Calculated results with some random noise added

approximate HSE06 gives a complex of aluminum in place of one gallium atom and substitutional aluminum on the gallium sublattice in beta-Ga2O3 a binding energy for E_F pinned at mid-gap of 0.32 eV.

approximate HSE06 predicts that the F_O-Hf_Al pair in α-Al2O3 [R-3c] (remark: some electrons of F_O–Hf_Al(-3) may be the host's own; some electrons of Hf_Al(-2) may be the host's own) has a binding energy (positive if they attract) (F_O(-1) + Hf_Al(-2) → F_O–Hf_Al(-3)) of 2.49 eV.

approximate HSE06 predicts that Ca on the Hf sublattice and a single Si atom replacing Hf side by side in m-HfO2 (remark: the host may rearrange around Ca_Hf–Si_Hf(0); the host may rearrange around Ca_Hf(0)) has a complex binding energy for total charge 0 of 1.83 eV.

approximate HSE06 gives a complex of a vacancy on the Hf sublattice and substitutional Ta on the Hf site at nearest-neighbour separation in HfZrO4 [Pc] (an ordered alloy) (remark: the host may rearrange around Ta_Hf–v_Hf(+1); v_Hf(0) can rearrange into a lower defect; the host may rearrange around v_Hf(0); v_Hf can rearrange into a lower defect) a binding energy of the complex formed via Ta_Hf(+1) + v_Hf(0) → Ta_Hf–v_Hf(+1) of 0.3 eV.